Estimated by a model fitted to DFT

formula; symmetry; case; functional; remark; result
wurtzite zinc oxide; P6_3mc, hexagonal; Mo_{Zn}–v_{Zn}; surrogate HSE; -; binding energy (> 0 is attractive) for E_F at the CBM 1.51 eV
HfO2; Pca21; N on O's site next to a vacancy of Hf; ML-HSE; -; binding energy (> 0 is attractive) for N_{O}^0 + v_{Hf}^-1 ⇌ (N_{O}–v_{Hf})^-1 3.55 eV
CuAu-type In0.5Ga0.5As; -; v_{As}–v_{Ga}, ordered alloy phase; ML-estimated HSE; -; binding energy (> 0 is attractive) for neutral defects 2.23 eV
α-tin monoxide; P4/nmm, tetragonal; K_{Sn}–Co_{i}; surrogate HSE; shallow levels aren't counted; (+1/0) defect level above the top of the valence band 0.58 eV
β-gallium oxide; -; Fe_{i} diffusion, q = +4; ML-estimated r²SCAN; -; migration barrier 1.22 eV
C (carbon); Fd-3m, cubic; Be_{C}–Be_{C}; surrogate HSE; -; binding energy (> 0 is attractive) for Be_{C}^0 + Be_{C}^+1 ⇌ (Be_{C}–Be_{C})^+1 4.34 eV
low quartz (silica); -; Al_{Si}–Sc_{Si}; ML-HSE; -; binding energy (> 0 is attractive) for Al_{Si}^0 + Sc_{Si}^0 ⇌ (Al_{Si}–Sc_{Si})^0 0.74 eV
3C-silicon carbide; F-43m, cubic; Cl_{C}–Pd_{C}; estimated HSE; shallow levels aren't counted; (+1/0) defect level above the top of the valence band 2.07 eV
BeO; P63mc; P migration by the vacancy mechanism, wurtzite, on Be's site, paired with a vacancy of Be, charge +1; estimated r²SCAN; -; migration barrier 2.85 eV
diamond cubic silicon; Fd-3m, cubic; v_{Si}–Mn_{i}; estimated HSE; -; binding energy (> 0 is attractive) for E_F at midgap 2.72 eV
wurtzite aluminum nitride; -; La_{Al}–Li_{Al}; estimated HSE; shallow levels aren't counted; (-1/-2) defect level below the bottom of the conduction band 3.51 eV
zircon-type ZrSiO4; -; As_{Si}–Y_{Si}; ML-HSE; shallow levels aren't counted; (0/-2) defect level below the bottom of the conduction band 1.63 eV
Si2N2O (disilicon dinitride oxide); Cmc2_1, orthorhombic; Ba_{Si}–C_{Si}; ML-estimated HSE; -; binding energy (> 0 is attractive) for neutral defects 1.68 eV
ordered ferroelectric Hf0.5Zr0.5O2; -; B_{i} diffusion, q = +1; estimated r²SCAN; -; migration barrier 1.2 eV
diamond-cubic Ge; Fd-3m; Al on Ge's site next to La on Ge's site; ML-predicted HSE; shallow levels aren't counted; (+1/0) defect level above the top of the valence band 0.03 eV
garnet YAG; -; Pd_{i} diffusion, q = 0; ML-r²SCAN; -; migration barrier 0.59 eV
cubic yttrium oxide; Ia-3, cubic; Si_{Y}–Li_{i}; surrogate HSE; -; binding energy (> 0 is attractive) for Si_{Y}^-1 + Li_{i}^0 ⇌ (Si_{Y}–Li_{i})^-1 1.35 eV
monoclinic zirconia; -; Re_{Zr}–Ti_{Zr}; ML-HSE; -; binding energy (> 0 is attractive) for Fermi level at the host's own trapped hole's level -0.02 eV
theta-alumina; -; F_{i}–Fe_{i}; surrogate HSE; shallow levels aren't counted; (+2/+1) defect level above the top of the valence band 1.19 eV
anatase titanium dioxide; I4_1/amd, tetragonal; S_{O}–Cl_{i}; surrogate HSE; -; binding energy (> 0 is attractive) for S_{O}^+4 + Cl_{i}^+1 ⇌ (S_{O}–Cl_{i})^+5 0 eV
LaAlO3; R-3c; As migration by the interstitial mechanism, rhombohedral, charge +3; surrogate r²SCAN; -; migration barrier 2 eV
hexagonal boron nitride; -; P_{N}–Sn_{B}; ML-predicted HSE; shallow levels aren't counted; (+1/-1) defect level above the top of the valence band 3.19 eV
wurtzite GaN; P63mc; Y on Ga's site next to interstitial Li; ML-estimated HSE; -; binding energy (> 0 is attractive) for Y_{Ga}^0 + Li_{i}^+1 ⇌ (Y_{Ga}–Li_{i})^+1 0.11 eV
alpha-quartz GeO2; P3121; Si on Ge's site next to Y on Ge's site; ML-HSE; shallow levels aren't counted; (+1/0) defect level above the top of the valence band 1.19 eV